In2TiS6 in P-3m1, No. 164; ML-r2SCAN+rVV10; vibrational energy at 0 K: 38 meV/atom